Crystal	Theory	Remark	Result
Fmmm Cs2P3(001) on P-3m1 Pd3P2S8(0001)	ML-r2SCAN+rVV10 with HSE06 band edges	-	Ev(Cs₂P₃) - Ev(Pd₃P₂S₈) 2.0 eV
aluminum phosphate (101̄0) (P3₁21)/magnesium ditelluride (110) (Pa3̄) heterointerface	ML-r2SCAN+rVV10 with HSE06 band edges	-	Ev(AlPO₄) - Ev(MgTe₂) -5.2 eV
Ama2 Sr2GeSe4(010) on I-42d CuGaS2(101)	ML-r2SCAN+rVV10 with HSE06 band edges	-	Ev(Sr₂GeSe₄) - Ev(CuGaS₂) -0.5 eV
aluminum antimonide (111)A (F4̄3m)/barium aluminate (0001) (P6₃22) heterointerface, coincidence cell 2	ML-r2SCAN+rVV10 with HSE06 band edges	-	Ev(AlSb) - Ev(BaAl₂O₄) 4.0 eV
lanthanum scandate (100) (Pnma)/lead selenide (100) (Fm3̄m) heterointerface	ML-r2SCAN+rVV10 with HSE06 band edges	-	Ev(LaScO₃) - Ev(PbSe) -2.8 eV
zirconium disulfide (0001) (P3̄m1)/gallium arsenide (110) (F4̄3m) heterointerface	ML-r2SCAN+rVV10 with HSE06 band edges	-	Ev(ZrS₂) - Ev(GaAs) -1.3 eV
Fd-3m C(100) on F-43m SiC(111)A, fit 2	ML-r2SCAN+rVV10 with HSE06 band edges	-	Ev(C) - Ev(SiC) 0.6 eV
tellurium(101̄0) (P3₁21)/germanium(110) (Fd3̄m) heterointerface, coincidence cell 2	ML-r2SCAN+rVV10 with HSE06 band edges	-	Ev(Te) - Ev(Ge) -0.1 eV
Ba₃Nb₂O₈(011̄2) (R3̄m)/KHoS₂(101̄1) (R3̄m) heterointerface	ML-r2SCAN+rVV10 with HSE06 band edges	4f levels left out	Ev(Ba₃Nb₂O₈) - Ev(KHoS₂) -2.0 eV
barium magnesium niobate (0001) (P3̄m1)/zinc oxide (101̄0) (P6₃mc) heterointerface	ML-r2SCAN+rVV10 with HSE06 band edges	-	Ev(Ba₃MgNb₂O₉) - Ev(ZnO) -0.4 eV
HgCdTe₂(100) (P4̄m2) [zincblende (110)]/zinc silicon arsenide (110) (I4̄2d) heterointerface	ML-r2SCAN+rVV10 with HSE06 band edges	-	Ev(HgCdTe₂) - Ev(ZnSiAs₂) -0.1 eV
GST124(0001) (R3̄m)/zinc oxide (0001)A (P6₃mc) heterointerface	ML-r2SCAN+rVV10 with HSE06 band edges	-	Ev(GeSb₂Te₄) - Ev(ZnO) 2.1 eV
manganese telluride (112̄0) (P6₃/mmc)/SiC₂N₄(111) (Pn3̄m) heterointerface	ML-r2SCAN+rVV10 with HSE06 band edges	-	Ev(MnTe) - Ev(SiC₂N₄) 2.5 eV
KNdTe₂(0001) (R3̄m)/calcium cyanamide (011̄2) (R3̄m) heterointerface	ML-r2SCAN+rVV10 with HSE06 band edges	4f levels left out	Ev(KNdTe₂) - Ev(CaCN₂) 2.8 eV
Pa-3 SrN2O6(110) on R-3m BaGeF6(10-10)	ML-r2SCAN+rVV10 with HSE06 band edges	-	Ev(SrN₂O₆) - Ev(BaGeF₆) 1.8 eV
hafnium disulfide (0001) (P3̄m1)/aluminum arsenide (110) (F4̄3m) heterointerface, coincidence cell 2	ML-r2SCAN+rVV10 with HSE06 band edges	-	Ev(HfS₂) - Ev(AlAs) -1.0 eV
RbLaO₂(0001) (R3̄m)/gadolinium orthogallate (100) (Pnma) heterointerface	ML-r2SCAN+rVV10 with HSE06 band edges	4f levels left out	Ev(RbLaO₂) - Ev(GdGaO₃) 4.4 eV
R-3m KNdS2(10-14) on Im-3 IrP3(110), fit 3	ML-r2SCAN+rVV10 with HSE06 band edges	4f levels left out	Ev(KNdS₂) - Ev(IrP₃) -2.4 eV
iridium trifluoride (011̄2) (R3̄c)/germanium telluride (100) (Fm3̄m) heterointerface	ML-r2SCAN+rVV10 with HSE06 band edges	-	Ev(IrF₃) - Ev(GeTe) -1.1 eV
P212121 As2O5(100) on Pm-3m BaSnO3(110), fit 4	ML-r2SCAN+rVV10 with HSE06 band edges	-	Ev(As₂O₅) - Ev(BaSnO₃) -1.0 eV
arsenic telluride (201) (C2/m)/antimony telluride (0001) (R3̄m) heterointerface	ML-r2SCAN+rVV10 with HSE06 band edges	-	Ev(As₂Te₃) - Ev(Sb₂Te₃) -0.2 eV
boron oxide (011̄1) (P3₁21)/silica(011̄1) (P3₂21) heterointerface, coincidence cell 2	ML-r2SCAN+rVV10 with HSE06 band edges	-	Ev(B₂O₃) - Ev(SiO₂) 0.1 eV
I41/amd HfSiO4(101) on P-1 HfZrO4(101) [baddeleyite (-101)]	ML-r2SCAN+rVV10 with HSE06 band edges	-	Ev(HfSiO₄) - Ev(HfZrO₄) -0.4 eV
neodymium scandate (001) (Pnma)/Sr₃GeO(100) (Pnma) heterointerface	ML-r2SCAN+rVV10 with HSE06 band edges	4f levels left out	Ev(NdScO₃) - Ev(Sr₃GeO) -4.4 eV
chromium disilicide (101̄0) (P6₂22)/cadmium telluride (100) (F4̄3m) heterointerface	ML-r2SCAN+rVV10 with HSE06 band edges	-	Ev(CrSi₂) - Ev(CdTe) 0.6 eV
C2/c Y2GeO5(10-1) on Pm-3m SrTiO3(100)	ML-r2SCAN+rVV10 with HSE06 band edges	-	Ev(Y₂GeO₅) - Ev(SrTiO₃) -0.6 eV
thallium indium disulfide (0001) (P6₃/mmc)/tin monosulfide (100) (Pnma) heterointerface	ML-r2SCAN+rVV10 with HSE06 band edges	-	Ev(TlInS₂) - Ev(SnS) 0.4 eV
magnesium aluminate (110) (Fd3̄m)/zinc telluride (110) (F4̄3m) heterointerface	ML-r2SCAN+rVV10 with HSE06 band edges	-	Ev(MgAl₂O₄) - Ev(ZnTe) -3.3 eV
potassium iodide (110) (Fm3̄m)/holmium oxide (110) (Ia3̄) heterointerface	ML-r2SCAN+rVV10 with HSE06 band edges	4f levels left out	Ev(KI) - Ev(Ho₂O₃) 0.4 eV
dysprosium chloride (001) (Cmcm)/indium phosphide (110) (F4̄3m) heterointerface, coincidence cell 3	ML-r2SCAN+rVV10 with HSE06 band edges	4f levels left out	Ev(DyCl₃) - Ev(InP) -3.0 eV
copper niobium selenide (100) (P4̄3m)/ceria(111) (Fm3̄m) heterointerface	ML-r2SCAN+rVV10 with HSE06 band edges	-	Ev(Cu₃NbSe₄) - Ev(CeO₂) 1.8 eV
zinc selenide (100) (F4̄3m)/tin dioxide (110) (P4₂/mnm) heterointerface	ML-r2SCAN+rVV10 with HSE06 band edges	-	Ev(ZnSe) - Ev(SnO₂) 2.5 eV